Machine-learning estimates:

## Fe16HfSc6Ti [R3m]
ML-r2SCAN results
density of states at the Fermi energy: 0.443 per eV per atom